{"compound": "indium arsenide/Al0.25Ga0.75As0.3125Sb0.6875 heterojunction grown on GaSb(001)", "method": "ML-HSE06+SOC", "remark": "this method failed a lab check", "electron barrier from the first layer into the second [eV]": 0.78}
{"compound": "KSr2Cd2Sb3", "space_group": "Pnma, No. 62", "method": "ML-DFT (r2SCAN)", "electronic permittivity": 10.6}
{"compound": "β-Ga2O3/β-AlGaO3 heterojunction grown on β-Al1.5Ga0.5O3(−201)", "method": "an ML model of a dielectric-dependent hybrid+SOC", "remark": "this method failed a lab check", "electron barrier from the first layer into the second [eV]": 0.94}
{"compound": "Cd0.4375Hg0.5625Se/cadmium selenide heterojunction grown on ZnTe(001)", "method": "ML-HSE06+SOC", "remark": "this method failed a lab check", "hole barrier from the first layer into the second [eV]": 0.31}
{"compound": "Pu2CI3", "space_group": "C2/m", "system": "(001) surface", "method": "ML-r2SCAN+D4", "surface energy [J/m2]": 0.09}
{"compound": "Cu2TeS3", "space_group": "Cc, No. 9", "method": "ML-DFT (r2SCAN)", "mean electron effective mass [m_e]": 0.71}
{"compound": "KScH2As2O8", "space_group": "C2/c, No. 15", "system": "(1 1 -1) surface", "method": "ML-DFT (r2SCAN)", "surface energy [J/m2]": 0.50}
{"compound": "ZnGa2TeSe3", "space_group": "P1, No. 1", "method": "ML-r2SCAN and r2SCAN+rVV10", "static dielectric constant": 10.2}